Estimated by a model fitted to DFT

crystal	symmetry	case	theory	remark	result
C	Fd-3m	Pd at a C site beside As in place of one C atom	estimated HSE06	-	association energy for As_C(+1) + Pd_C(0) → As_C–Pd_C(+1) 0.07 eV
c-Si	-	Ge on Si's site next to Pd on Si's site	ML-predicted HSE06	-	charge-neutral pair binding energy 0.1 eV
fluorite CaF2	-	nearest-neighbour pair of a single Cr interstitial and O at an interstitial site	estimated HSE06	-	binding energy of the pair in charge state -1 1.42 eV
wurtzite ZnO	-	interstitial Zn next to an extra, interstitial Zn atom	ML-predicted HSE06	-	binding energy when E_F lies at the valence band's top -1.61 eV
hexagonal GaN	-	P on N's site next to Re on Ga's site	surrogate HSE06	shallow levels aren't counted	transition level above valence band (+1/0) 2.47 eV
β-Si3N4	P63/m	nearest-neighbour configuration of Mn at a site normally held by Si and Li at an interstitial site	ML-estimated HSE06	-	binding energy (attraction positive) for Mn_Si(0) + Li_i(+1) → Mn_Si–Li_i(+1) 0.26 eV
diamond-cubic Ge	Fd-3m	complex of Zn substituting for Ge and interstitial Cr	estimated HSE06	-	neutral-state association energy 2.3 eV
cubic Y2O3	Ia-3	nearest-neighbor pair of Hf on the Y site and a Cl_O substitution	ML-HSE06	shallow levels aren't counted	ε(+4/+2) − E_V 0 eV
zinc-blende InP	-	Y on In's site next to interstitial H	estimated HSE06	-	binding energy associated with Y_In(0) + H_i(-1) → Y_In–H_i(-1) 0.26 eV
alpha-Al2O3	-	substitutional N on the O site paired with Ga at a site normally held by Al at nearest-neighbour distance	ML-HSE06	shallow levels aren't counted	0/-1 ionization level above the VBM 2.84 eV
4H-SiC	P63mc	Ge at a site normally held by Si immediately neighbouring an interstitial H atom	surrogate HSE06	shallow levels aren't counted	location of ε(+1/-1) above the valence band edge 1.85 eV
wurtzite AlN	-	complex of Mg at an Al site and an extra, interstitial Li atom	ML-HSE06	-	binding energy for E_F pinned at mid-gap 0.81 eV
zinc-blende GaP	-	F_P-V_Ga pair	surrogate HSE06	shallow levels aren't counted	energy of the 0/-1 transition above the valence band top 0.65 eV
zinc-blende GaSb	-	B interstitial with charge -1	ML-r2SCAN	-	diffusion barrier 0.72 eV
hexagonal La2O3	-	nearest-neighbour pair of the C-on-La substitution and one Sr atom in place of a host La atom	ML-predicted HSE06	shallow levels aren't counted	E(-4/-6) − E_VBM 4.5 eV
InGaZnO4	P2/m	lutetium replacing an indium atom paired with a vacancy on the gallium site, an ordered alloy	ML-predicted HSE06	-	fixed-charge binding energy (q = +2) 0.91 eV